Machine-learning estimates, not calculations

Task: estimate the ML-estimated r2SCAN+rVV10 result for TiAl(101) on W2C(111) (ζ-Fe2N structure) (remark: this method has passed no lab check, and failed one on pairs that react).
Answer: separation work 3.81 J/m²

Task: estimate the ML-estimated r2SCAN+rVV10 result for Re(0001) on top of Sc-terminated ScB2(0001) (aluminium diboride type) (remark: this method has passed no lab check, and failed one on pairs that react).
Answer: separation work 4.11 J/m²

Q: What does ML-estimated r2SCAN+rVV10 give for Pnma CoB(210) on F-43m SiGe(110) (remark: this method failed a lab check: work of separation)?
A: The ideal work of separation (W_sep) is 2.9 J/m².

Task: estimate the ML-estimated r2SCAN+rVV10 result for a film of L10 MnPt(001) on rutile IrO2(110).
Answer: ideal work of separation (W_sep) 3.87 J/m²